# Neural-network predictions for materials that may not exist (not simulated directly)

Sb2Ge3S6 [R3m, #160]
functional: ML-r2SCAN+rVV10
remark: without LO-TO splitting
highest-frequency Γ mode without LO–TO splitting: 338 cm⁻¹

KGdYCl4 [P1, #1], (111) slab
functional: ML-r²SCAN
ionisation energy: 3.24 eV

non-crystalline 41.9Ta2O5–52.9GeO2–5.1Y2O3 (mol%)
functional: an ML model of a learned potential
dens.: 5.48 g cm⁻³

AlN (0001)–VSi2 interface
functional: ML-r²SCAN
interfacial energy γ: 2.71 J/m^2

Cs3Cu3As2 [R-3m, #166]
functional: ML-r2SCAN+rVV10
hole effective mass m_p*: 1.08 m_e

LaRu2Sb2 [I4/mmm, #139]
functional: ML-r²SCAN
formation energy from the elements: -0.58 eV per atom

BP (001)–CrB2 interface
functional: ML-r²SCAN
interfacial energy γ: 2.05 J/m^2

ML TiS3 on a Ru (10-10) electrode
functional: ML-r2SCAN+rVV10 with HSE06 band edges
remark: this method failed a lab check
Schottky barrier to the conduction band: 0.05 eV